Calculated results with some random noise added

β-Ga2O3, Hf on Ga's site next to interstitial O by approximate HSE06 => +1/-1 transition level relative to the CBM (downward) 1.67 eV